Machine-learning estimates, not calculations

According to ML-estimated r2SCAN+rVV10, the FeAl₃Si₂(100)/LiO(10-10) interface (remark: this method failed a lab check: work of separation) has a work of separation of 0.95 J/m². According to ML-estimated r2SCAN+rVV10, I4/mcm Fe2B(101) on P-3m1 TiTe2(0001) has a work of separation of 1.17 J/m². At the ML-estimated r2SCAN+rVV10 level, the MoP(10-10)/InGaSb₂(001) [zincblende (100)] interface (remark: this method failed a lab check: work of separation) shows a work of separation of 1.09 J/m². According to ML-estimated r2SCAN+rVV10, P4/nmm LaOBr(001) on P21/c Ag2SiS3(001) has a work of separation of 0.22 J/m². At the ML-estimated r2SCAN+rVV10 level, the interface between CoAl(110) and NiGe(210) (remark: this method has passed no lab check, and failed one on pairs that react) shows a work of separation of 2.79 J/m². At the ML-estimated r2SCAN+rVV10 level, the ZnSnP₂(100)/PdSe(001) interface shows a work of separation of 1.09 J/m². At the ML-estimated r2SCAN+rVV10 level, the SrSn(010)/Ag₂BaS₂(0001) interface (remark: this method failed a lab check: work of separation) shows a work of separation of 1.15 J/m². According to ML-estimated r2SCAN+rVV10, the TiAlN₂(001) [rock salt (100)]/Dy₂O₃(110) interface (remark: this method failed a lab check: work of separation) has a work of separation of 1.98 J/m². At the ML-estimated r2SCAN+rVV10 level, Fm-3m TaN(100) on P63/mmc TiSe(10-10) shows a work of separation of 1.17 J/m². At the ML-estimated r2SCAN+rVV10 level, P42/mnm CrO2(100) on Pm-3m YAg(111) shows a work of separation of 3.8 J/m². According to ML-estimated r2SCAN+rVV10, the IrGe₄(0001)/FePt(101) interface has a work of separation of 2.77 J/m². According to ML-estimated r2SCAN+rVV10, the HfW₂(100)/V₃Si(100) interface has a work of separation of 5.59 J/m². At the ML-estimated r2SCAN+rVV10 level, the HfSiO₄(110)/CuCrO₂(1-102) interface shows a work of separation of 1.16 J/m². According to ML-estimated r2SCAN+rVV10, Pt(001) on TaB(111) (CrB structure) (remark: this method has passed no lab check, and failed one on pairs that react) has a work of separation of 5.57 J/m². According to ML-estimated r2SCAN+rVV10, the TaAs(001)/SnO₂(100) interface (remark: this method failed a lab check: work of separation) has a work of separation of 4.2 J/m². At the ML-estimated r2SCAN+rVV10 level, the Nb₃Pt(111)/BiPO₄(10-10) interface (remark: this method failed a lab check: work of separation) shows a work of separation of 2.35 J/m². According to ML-estimated r2SCAN+rVV10, the In(101)/Ca(100) interface has a work of separation of 1.55 J/m². At the ML-estimated r2SCAN+rVV10 level, P63/mmc MnAs(10-10) on I41/a SrMoO4(001) (remark: this method failed a lab check: work of separation) shows a work of separation of 0.55 J/m². According to ML-estimated r2SCAN+rVV10, the ThSe(100)/Zn(0001) interface has a work of separation of 1.26 J/m². At the ML-estimated r2SCAN+rVV10 level, the CuMnAs(001)/GaTe(20-1) interface (remark: this method failed a lab check: work of separation) shows a work of separation of 0.7 J/m². According to ML-estimated r2SCAN+rVV10, the ScNiBi(100)/PbCl₂(100) interface has a work of separation of 0.99 J/m². At the ML-estimated r2SCAN+rVV10 level, I4/mcm Cr5B3(101) on Fm-3m K2Te(110) (remark: this method failed a lab check: work of separation) shows a work of separation of 1.22 J/m². According to ML-estimated r2SCAN+rVV10, Pn-3m Ag2O(100) on P2/c YTaO4(001) has a work of separation of 1.07 J/m². According to ML-estimated r2SCAN+rVV10, the Cr₃C(001)/Ti₆O(10-10) interface has a work of separation of 5.4 J/m².